Approximate values from a learned model

CaPSbO$_{6}$ (space group P$\bar{3}$1c) | ML-r²SCAN | estimated bandgap 4.45 eV